Machine-learning estimates, not calculations

Formula & Functional & Remark & W_sep [J/m2] \\
\hline
Ce(001) in contact with rutile-type OsO2(110) & ML-predicted r2SCAN+rVV10 & this method has passed no lab check, and failed one on pairs that react & 5.34 \\
Pm-3m VIr3(100) on P6/mmm LaZn5(0001) & ML-predicted r2SCAN+rVV10 & - & 4.47 \\